Task: estimate the ML model of a dielectric-dependent hybrid+SOC result for β-Al1.5In0.25Ga0.25O3/β-Al0.75Ga1.25O3 on β-AlIn0.25Ga0.75O3(010) (remark: this method failed a lab check).
Answer: conduction band offset (β-Al0.75Ga1.25O3 relative to β-Al1.5In0.25Ga0.25O3) -0.2 eV

Q: What does an ML model of a dielectric-dependent hybrid+SOC give for PbZr0.75Sn0.25O3/Ba0.5Ca0.5Hf0.5Ti0.5O3 on PbTi0.75Ge0.25O3(001) (remark: this method failed a lab check)?
A: The conduction band offset (Ba0.5Ca0.5Hf0.5Ti0.5O3 relative to PbZr0.75Sn0.25O3) is 0.3 eV.